# Neural-network predictions for known or invented materials (not simulated directly)

compound	theory	unrelaxed separation energy per unit area [J m-2]
Sc (0001) contact to 1L GaS	ML-r²SCAN+rVV10	6.0
Pd (100) contact to 1L arsenene	ML-r²SCAN+rVV10	2.2
IrTe2 contact to 1L Bi2Se3	ML-r²SCAN+rVV10	0.3
AuIn2 (111) contact to 1L phosphorene	ML-r²SCAN+rVV10	0.6
Cu3Au (111) contact to 1L MoTe2	ML-r²SCAN+rVV10	0.9
Ti2CCl2 contact to 1L WSSe (Se side down)	ML-r²SCAN+rVV10	0.3
Al (110) contact to 1L MoSi2N4	ML-r²SCAN+rVV10	0.3
Ru (10-10) contact to 1L Bi2Te3	ML-r²SCAN+rVV10	3.3
TiTe2 contact to 1L Bi2Te3	ML-r²SCAN+rVV10	0.3
NiSi2 (111) contact to 1L α-In2Se3 (tetrahedral In down)	ML-r²SCAN+rVV10	0.3
monolayer InSe on ZrTe2	ML-r²SCAN+rVV10	0.3
VTe2 contact to 1L SnSe	ML-r²SCAN+rVV10	0.4
monolayer GaTe on RuO2(110)	ML-r²SCAN+rVV10	0.4
Hf (0001) contact to 1L HfSe2	ML-r²SCAN+rVV10	2.0
monolayer BiOBr on Cd(10-10)	ML-r²SCAN+rVV10	0.3
monolayer antimonene on Co(10-10)	ML-r²SCAN+rVV10	2.3